# ML estimates (not first-principles results)

ML-r²SCAN+rVV10 shifted to the HSE06 gap run on monoclinic Cd(H2AsO2)2 (C2/c, #15) finished: birefringence at 589 nm = 0.058